Note: every value here is a machine-learned estimate of the named method's result; none was calculated or measured. Some random noise has been added.

[surrogate HSE06] The pairing energy (isolated neutral defects minus neutral pair, positive if bound) for zinc-blende ZnSe with a single W atom replacing Zn sitting right next to Hf at an interstitial site is 2.0 eV.
Result for a defect pair in CaF2 with the Ca vacancy next to Ge at a site normally held by Ca, surrogate HSE06 level, complex binding energy (sum of the two neutral formation energies minus that of the neutral pair): 7.31 eV.
For a complex of interstitial Ti and a single O vacancy at nearest-neighbour separation in hexagonal La2O3, the pair binding strength (energy by which the neutral pair lies below its separate neutral constituents) expected from surrogate HSE06 is 1.6 eV.
Turning to Pt at a site normally held by W as a nearest neighbour of substitutional Bi on the Se site in monolayer WSe2, the surrogate HSE06 neutral complex binding energy amounts to 0.89 eV.
